Estimates from a network trained on simulations:

With ML-r²SCAN, we obtain for MnInTeO6 in Pc an incompressibility of 176 GPa.

With ML-r²SCAN, we obtain for Ga6Al2O in Fm-3m an αV/3 at 300 K of 22.3 ×10⁻⁶ K⁻¹.

With ML-r²SCAN+rVV10, we obtain for amorphous Te9In14Se77 (remark: a learned potential made the glass) a dens. of 4.89 g/cm3.

With an ML model of the study of adsorption in HSE06 (starting from r²SCAN's structures), we obtain for the (010) face of Mg4Sn7Al10 in C2/m a HSE06 adsorption energy of O of -1.56 eV.

Calculations on MnTi(PO4)2 in P21/m (at 300 K) with ML-r²SCAN+U yield a κL (isotopically pure) of 5.4 W/(m K).

Calculations on a VZn3/ZnO (0001) Schottky junction with ML-r²SCAN yield an interface energy per unit area of 0.94 J/m^2.

With ML-r²SCAN+rVV10 with HSE06 band edges, we obtain for fluorite-type CdF2 (111) covered by AgMg (110) a Schottky barrier to the conduction band of 0.09 eV.

With ML-r²SCAN with HSE06's shift, we obtain for amorphous B77P23 oxide (remark: a learned potential made the glass; this method failed a lab check) an estimated Eg (Tauc) of 7.68 eV.